Predictions of a model fitted to DFT for real and hypothetical materials (not simulated directly)

Be2Zn3HgSe3S3 (Pmmn), at 300 K; ML-r2SCAN meta-GGA; lattice thermal conductivity without isotope scattering 3.6 W m-1 K-1